Properties predicted by machine learning.

Hf/InP (100) contact by ML-r²SCAN => interfacial energy -1.30 J/m²